A fitted model's guesses for real and hypothetical materials (not simulated directly)

## Ga5 Sc1 Y4 (P4/mmm)
ML-r2SCAN results
Poisson ratio: 0.292

## Ti4CSb2As (P-3m1)
ML-r2SCAN results
Poisson ratio: 0.308

## Co3 Mo1 O10 V2 (P2_12_12_1)
ML-r2SCAN+U results
Poisson ratio: 0.327

## Ba4 Ir3 O20 Pb4 W3 (P4/mmm)
ML-r2SCAN results
Poisson ratio: 0.295